{"compound": "SrGa₂TiO₆", "space_group": "R-3", "method": "ML-DFT-r2SCAN", "conduction-band polaron binding energy [meV]": 340}
{"compound": "Cs₂U₂PuS₆", "space_group": "C2/m", "method": "ML-r2SCAN+rVV10", "elastic constant C66 [GPa]": 25.0}
{"compound": "In₁₀CuTe₂Ir₅", "space_group": "C2/c", "method": "ML-DFT-r2SCAN", "absolute DOS spin polarization at EF [%]": 3.4}
{"compound": "NdInTeS", "space_group": "P-6m2", "method": "ML-r2SCAN+rVV10 and r2SCAN", "frequency ω of the strongest infrared-active mode [1/cm]": 182}
{"compound": "TiNbB₄", "space_group": "P6/mmm", "method": "ML-DFT-r2SCAN", "phonon contribution to the Helmholtz free energy (T = 298 K) [meV atom⁻¹]": 83}
{"compound": "Y₂Al₁₀GaGe", "space_group": "P4/mmm", "method": "ML-DFT-r2SCAN", "mean sound velocity vm [km s⁻¹]": 3.15}
{"compound": "IrInHf₂", "space_group": "Cmcm", "method": "ML-DFT-r2SCAN", "S-wave velocity VS [km s⁻¹]": 2.11}
{"compound": "Zr₃RhAu₂Ge₃", "space_group": "P-62m", "method": "ML-DFT-r2SCAN", "product of electrical resistivity ρ and carrier mean free path λ [×10⁻¹⁶ Ω m²]": 30.1}
{"compound": "PtPo₇O₁₆", "space_group": "C2/c", "method": "ML-DFT-r2SCAN", "density-of-states mass md* for holes [m₀]": 5.9}
{"compound": "CaPb₃Ru₄O₁₄", "space_group": "C2/c", "method": "ML-DFT-r2SCAN", "Poisson's coefficient ν": 0.277}
{"compound": "Ti4Al2GeN", "space_group": "P-3m1", "method": "ML-DFT-r2SCAN", "imaginary part of the interband dielectric function at 0.5 eV": 48}
{"compound": "InP–ZnₓMg₁₋ₓSe (x = 0.9375) heterointerface, coherently strained to (001)-oriented InAs₀.₀₆₂₅P₀.₉₃₇₅", "method": "ML-HSE06 with spin–orbit coupling", "estimated band gap of the second layer [eV]": 1.95}
{"compound": "Ca₅ZnCu₄Hg₃S₁₁", "space_group": "P-42₁m", "method": "ML-DFT-HSE06", "estimated Eg^dir [eV]": 1.70}
{"compound": "TlAl(SO₄)₂", "space_group": "C2/m", "method": "ML-DFT-r2SCAN", "band-gap shift per unit pressure [meV/GPa]": 77}
{"compound": "Ca3MgGe3CO12", "space_group": "P21/c", "method": "ML-r2SCAN shifted to the HSE06 gap", "photon energy at which the direct absorption coefficient reaches 1 μm⁻¹ [eV]": 5.88}
{"compound": "C₆H₁₂Cl₂GeTe₂", "space_group": "P-1", "method": "ML-r2SCAN+rVV10", "hole effective mass along the c axis [m₀]": 1.16}
{"compound": "Ba₂Zn₃Sn₂Ge₂Pd", "space_group": "P-4m2", "method": "ML-DFT-r2SCAN", "imaginary part of the interband dielectric function at 5 eV": 6.66}
{"compound": "C₁₀H₁₃Ta₂O₇Re", "space_group": "P-1", "method": "ML-r2SCAN with spin–orbit coupling", "valence-band spin splitting [meV]": 0.00}
{"compound": "SrHo₂S₄", "space_group": "Pnma", "system": "temperature: 300 K", "method": "ML-DFT-r2SCAN", "v_median of heat-carrying phonons [km s⁻¹]": 2.20}
{"compound": "BiAgO", "space_group": "P4/nmm", "method": "ML-DFT-r2SCAN", "Fermi-level density of states [per eV per atom]": 0.116}
{"compound": "La₂NiPt₃Ga₂", "space_group": "P3m1", "method": "ML-DFT-r2SCAN", "elastic constant C44 [GPa]": 30.5}
{"compound": "Au₅VMn₄", "space_group": "P4/mmm", "method": "ML-DFT-r2SCAN", "g(EF) [per eV per atom]": 0.392}
{"compound": "NbCu₃", "space_group": "P4/mmm", "method": "ML-DFT-r2SCAN", "elastic constant C12 [GPa]": 123}
{"compound": "ScOs₂RhGa₄", "space_group": "R-3m", "method": "ML-DFT-r2SCAN", "Fermi-surface rms average of vF [×10⁵ m/s]": 5.39}